Values estimated by a neural network for known or invented materials (not calculations).

## In$_{0.3125}$Ga$_{0.6875}$As$_{0.25}$P$_{0.75}$/GaAs$_{0.1875}$P$_{0.4375}$Sb$_{0.375}$ heterojunction on GaAs(110)
ML-HSE06+SOC results
remark: this method failed a lab check
electron barrier from the first layer into the second: 0.14 eV

## orthorhombic Cd1 K1 Tb1 Te3 in Cmcm
ML-r²SCAN+rVV10 results
hole mass: 0.48 m_e